Estimated by a model fitted to DFT

Mn on Hf's site next to a vacancy of O in HfO2 (space group Pca21) was studied in ML-predicted hybrid DFT (HSE06), where its binding energy (positive if they attract) (Fermi level at the host's own trapped hole's level) equals -0.37 eV.
Within ML-estimated hybrid DFT (HSE06), the Be$_{\mathrm{Si}}$–Cu$_{\mathrm{i}}$ complex in 3C-SiC is found to have a binding energy (positive if they attract) (Be_Si(-2) + Cu_i(+1) → Be_Si–Cu_i(-1)) of 2.32 eV.